Output of a DFT surrogate for possibly hypothetical materials (not simulated directly):

| Crystal | Symmetry | Case | Method | Remark | Result |
|---|---|---|---|---|---|
| In0.375Al0.5Ga0.125N/Al0.125Ga0.875N on Al0.625Ga0.375N(10−10) | - | - | ML-HSE06+SOC | this method failed a lab check | electron barrier from the first layer into the second 0.69 eV |
| cubic YAs | Fm-3m, No. 225 | single As ↔ Y site swap, charge: 0 | ML-r2SCAN+rVV10 | - | energy to exchange two nearby atoms 9.97 eV |
| orthorhombic Co9GeSi2(001) | Pmmn, No. 59 | - | ML-r²SCAN | - | work function 4.71 eV |
| Ge23O44(PO4) | C2 | - | ML-r²SCAN | - | bulk modulus 49.2 GPa |